| compound | theory | remark | result |
|---|---|---|---|
| Al<sub>0.375</sub>Ga<sub>0.625</sub>P<sub>0.5</sub>Sb<sub>0.5</sub>–In<sub>0.0625</sub>Al<sub>0.9375</sub>As heterointerface, (110) orientation, at the in-plane lattice constant of Si<sub>0.5</sub>Ge<sub>0.5</sub> | ML-HSE06 + spin-orbit coupling | this method failed a lab check | conduction band step from Al<sub>0.375</sub>Ga<sub>0.625</sub>P<sub>0.5</sub>Sb<sub>0.5</sub> to In<sub>0.0625</sub>Al<sub>0.9375</sub>As 0.02 eV |
| In<sub>0.5</sub>Al<sub>0.0625</sub>Ga<sub>0.4375</sub>As–Hg<sub>0.3125</sub>Cd<sub>0.5</sub>Mg<sub>0.1875</sub>S<sub>0.875</sub>Se<sub>0.125</sub> heterointerface, (001) orientation, at the in-plane lattice constant of Hg<sub>0.0625</sub>Cd<sub>0.9375</sub>S | ML-HSE06 + spin-orbit coupling | this method failed a lab check | conduction band step from In<sub>0.5</sub>Al<sub>0.0625</sub>Ga<sub>0.4375</sub>As to Hg<sub>0.3125</sub>Cd<sub>0.5</sub>Mg<sub>0.1875</sub>S<sub>0.875</sub>Se<sub>0.125</sub> -0.20 eV |
| In<sub>0.625</sub>Ga<sub>0.375</sub>As<sub>0.875</sub>Sb<sub>0.125</sub>–In<sub>0.9375</sub>Al<sub>0.0625</sub>As<sub>0.8125</sub>Sb<sub>0.1875</sub> heterointerface, (110) orientation, at the in-plane lattice constant of GaSb | ML-HSE06 + spin-orbit coupling | this method failed a lab check | conduction band step from In<sub>0.625</sub>Ga<sub>0.375</sub>As<sub>0.875</sub>Sb<sub>0.125</sub> to In<sub>0.9375</sub>Al<sub>0.0625</sub>As<sub>0.8125</sub>Sb<sub>0.1875</sub> 0.18 eV |
| Zn<sub>0.9375</sub>Mg<sub>0.0625</sub>Te–Hg<sub>0.625</sub>Cd<sub>0.375</sub>S<sub>0.8125</sub>Te<sub>0.1875</sub> heterointerface, (110) orientation, at the in-plane lattice constant of AlSb | ML-HSE06 + spin-orbit coupling | this method failed a lab check | conduction band step from Zn<sub>0.9375</sub>Mg<sub>0.0625</sub>Te to Hg<sub>0.625</sub>Cd<sub>0.375</sub>S<sub>0.8125</sub>Te<sub>0.1875</sub> -1.58 eV |
| Ge<sub>0.9375</sub>Sn<sub>0.0625</sub>–ZnTe heterointerface, (110) orientation, at the in-plane lattice constant of ZnS<sub>0.625</sub>Te<sub>0.375</sub> | ML-HSE06 + spin-orbit coupling | this method failed a lab check | conduction band step from Ge<sub>0.9375</sub>Sn<sub>0.0625</sub> to ZnTe 0.66 eV |
| Al0.3125Ga0.6875N/In0.0625Al0.3125Ga0.625N on ZnO(10−10) | ML-HSE06 + spin-orbit coupling | this method failed a lab check | conduction band step from Al<sub>0.3125</sub>Ga<sub>0.6875</sub>N to In<sub>0.0625</sub>Al<sub>0.3125</sub>Ga<sub>0.625</sub>N -0.14 eV |
| ZnS0.6875Te0.3125/Al0.0625Ga0.9375As on AlAs0.25P0.75(001) | ML-HSE06 + spin-orbit coupling | this method failed a lab check | conduction band step from ZnS<sub>0.6875</sub>Te<sub>0.3125</sub> to Al<sub>0.0625</sub>Ga<sub>0.9375</sub>As -0.01 eV |
| In<sub>0.1875</sub>Ga<sub>0.8125</sub>As<sub>0.0625</sub>Sb<sub>0.9375</sub>–In<sub>0.1875</sub>Al<sub>0.3125</sub>Ga<sub>0.5</sub>As<sub>0.375</sub>Sb<sub>0.625</sub> heterointerface, (001) orientation, at the in-plane lattice constant of InP | ML-HSE06 + spin-orbit coupling | this method failed a lab check | conduction band step from In<sub>0.1875</sub>Ga<sub>0.8125</sub>As<sub>0.0625</sub>Sb<sub>0.9375</sub> to In<sub>0.1875</sub>Al<sub>0.3125</sub>Ga<sub>0.5</sub>As<sub>0.375</sub>Sb<sub>0.625</sub> 0.06 eV |
| Cd<sub>0.5</sub>Mg<sub>0.5</sub>S<sub>0.625</sub>Se<sub>0.375</sub>–In<sub>0.25</sub>Al<sub>0.75</sub>Sb heterointerface, (001) orientation, at the in-plane lattice constant of In<sub>0.25</sub>Al<sub>0.75</sub>Sb | ML-HSE06 + spin-orbit coupling | this method failed a lab check | conduction band step from Cd<sub>0.5</sub>Mg<sub>0.5</sub>S<sub>0.625</sub>Se<sub>0.375</sub> to In<sub>0.25</sub>Al<sub>0.75</sub>Sb 0.87 eV |
| Al<sub>0.5</sub>Ga<sub>0.5</sub>N–In<sub>0.1875</sub>Al<sub>0.6875</sub>Ga<sub>0.125</sub>N heterointerface, (10−10) orientation, at the in-plane lattice constant of GaN | ML-HSE06 + spin-orbit coupling | this method failed a lab check | conduction band step from Al<sub>0.5</sub>Ga<sub>0.5</sub>N to In<sub>0.1875</sub>Al<sub>0.6875</sub>Ga<sub>0.125</sub>N -0.34 eV |
| Cd<sub>0.5</sub>Mg<sub>0.5</sub>S<sub>0.625</sub>Se<sub>0.375</sub>–In<sub>0.5625</sub>Al<sub>0.4375</sub>P heterointerface, (001) orientation, at the in-plane lattice constant of GaAs<sub>0.875</sub>Sb<sub>0.125</sub> | ML-HSE06 + spin-orbit coupling | this method failed a lab check | conduction band step from Cd<sub>0.5</sub>Mg<sub>0.5</sub>S<sub>0.625</sub>Se<sub>0.375</sub> to In<sub>0.5625</sub>Al<sub>0.4375</sub>P 0.39 eV |
| In<sub>0.4375</sub>Ga<sub>0.5625</sub>P–InAs<sub>0.3125</sub>Sb<sub>0.6875</sub> heterointerface, (001) orientation, at the in-plane lattice constant of In<sub>0.25</sub>Ga<sub>0.75</sub>P | ML-HSE06 + spin-orbit coupling | this method failed a lab check | conduction band step from In<sub>0.4375</sub>Ga<sub>0.5625</sub>P to InAs<sub>0.3125</sub>Sb<sub>0.6875</sub> -0.83 eV |
| ZnSe–AlAs heterointerface, (001) orientation, at the in-plane lattice constant of ZnSe | ML-HSE06 + spin-orbit coupling | this method failed a lab check | conduction band step from ZnSe to AlAs 0.12 eV |
| In<sub>0.5625</sub>Ga<sub>0.4375</sub>As–In<sub>0.9375</sub>Ga<sub>0.0625</sub>As<sub>0.5</sub>P<sub>0.5</sub> heterointerface, (110) orientation, at the in-plane lattice constant of InP | ML-HSE06 + spin-orbit coupling | this method failed a lab check | conduction band step from In<sub>0.5625</sub>Ga<sub>0.4375</sub>As to In<sub>0.9375</sub>Ga<sub>0.0625</sub>As<sub>0.5</sub>P<sub>0.5</sub> 0.12 eV |
| MgS–In<sub>0.125</sub>Al<sub>0.4375</sub>Ga<sub>0.4375</sub>As heterointerface, (001) orientation, at the in-plane lattice constant of ZnTe | ML-HSE06 + spin-orbit coupling | this method failed a lab check | conduction band step from MgS to In<sub>0.125</sub>Al<sub>0.4375</sub>Ga<sub>0.4375</sub>As -0.61 eV |
| InAs<sub>0.4375</sub>P<sub>0.5625</sub>–In<sub>0.75</sub>Ga<sub>0.25</sub>As<sub>0.875</sub>P<sub>0.125</sub> heterointerface, (001) orientation, at the in-plane lattice constant of GaSb | ML-HSE06 + spin-orbit coupling | this method failed a lab check | conduction band step from InAs<sub>0.4375</sub>P<sub>0.5625</sub> to In<sub>0.75</sub>Ga<sub>0.25</sub>As<sub>0.875</sub>P<sub>0.125</sub> -0.19 eV |